Surrogate-model predictions

With ML-HSE06, we obtain for Sn on Hf's site next to Zr on Hf's site in HfO2 (Pca21) a binding energy (positive if they attract) (Sn_Hf(-2) + Zr_Hf(0) → Sn_Hf–Zr_Hf(-2)) of 0.07 eV.